{"compound": "SrRh2Al3", "space_group": "Cmcm", "method": "ML-DFT-r2SCAN", "Drude plasma frequency [eV]": 3.52}
{"compound": "Sr2LaTi3Ga6", "space_group": "P4/mmm", "method": "ML-DFT-r2SCAN", "Drude plasma frequency [eV]": 2.66}
{"compound": "TlCd5I4", "space_group": "I4/m", "method": "ML-DFT-r2SCAN", "Drude plasma frequency calculated with r2SCAN [eV]": 3.08}
{"compound": "Ca2NiCu2", "space_group": "Immm", "method": "ML-DFT-r2SCAN", "Drude plasma frequency [eV]": 4.46}
{"compound": "Pd5Zn2As", "space_group": "Pbam", "method": "ML-DFT-r2SCAN", "Drude plasma frequency [eV]": 3.54}
{"compound": "Ca2RhAgGe4", "space_group": "Amm2", "method": "ML-DFT-r2SCAN", "Drude plasma frequency [eV]": 4.62}
{"compound": "Ca2Nb2O6F", "space_group": "I4122", "method": "ML-DFT-r2SCAN", "Drude plasma frequency [eV]": 1.46}
{"compound": "Hf6CoNb2", "space_group": "P-62m", "method": "ML-DFT-r2SCAN", "Drude plasma frequency [eV]": 3.18}
{"compound": "FeLa3", "space_group": "I4/mmm", "method": "ML-DFT-r2SCAN", "Drude plasma frequency [eV]": 3.01}
{"compound": "Mn5Ga3P7Ru7", "space_group": "P213", "method": "ML-DFT-r2SCAN", "Drude plasma frequency [eV]": 1.29}
{"compound": "Mg9VIn2", "space_group": "P4/mmm", "method": "ML-DFT-r2SCAN", "Drude plasma frequency [eV]": 4.09}
{"compound": "Ba2Ca2Ni3Al5", "space_group": "C2/m", "method": "ML-DFT-r2SCAN", "Drude plasma frequency [eV]": 2.96}
{"compound": "Zr6Ir5Ge", "space_group": "Immm", "method": "ML-DFT-r2SCAN", "Drude plasma frequency [eV]": 3.63}
{"compound": "Zr3SiNi2S2", "space_group": "I4/mcm", "method": "ML-DFT-r2SCAN", "Drude plasma frequency [eV]": 2.42}
{"compound": "MgIr2Cu", "space_group": "C2/m", "method": "ML-DFT-r2SCAN", "Drude plasma frequency [eV]": 5.36}
{"compound": "BaIr2B2", "space_group": "Fddd", "method": "ML-DFT-r2SCAN", "Drude plasma frequency [eV]": 2.55}
{"compound": "As2Te", "space_group": "P-3m1", "method": "ML-r2SCAN+rVV10", "Drude plasma frequency [eV]": 5.34}
{"compound": "Sc24Al9Ga4", "space_group": "P63mc", "method": "ML-DFT-r2SCAN", "Drude plasma frequency [eV]": 1.07}
{"compound": "Y9Ti5Ga12Se11", "space_group": "P21/c", "method": "ML-DFT-r2SCAN", "Drude plasma frequency [eV]": 1.81}
{"compound": "BaIrZn2Ga", "space_group": "P4/mmm", "method": "ML-DFT-r2SCAN", "Drude plasma frequency [eV]": 2.94}
{"compound": "La3FeNi2Ge3", "space_group": "C2/m", "method": "ML-DFT-r2SCAN", "Drude plasma frequency [eV]": 1.64}
{"compound": "MgAgZn", "space_group": "Immm", "method": "ML-DFT-r2SCAN", "Drude plasma frequency [eV]": 7.40}
{"compound": "ScZnGe3C2S", "space_group": "P-1", "method": "ML-DFT-r2SCAN", "Drude plasma frequency [eV]": 2.97}
{"compound": "AlY3Co2", "space_group": "Fmm2", "method": "ML-DFT-r2SCAN", "Drude plasma frequency [eV]": 1.94}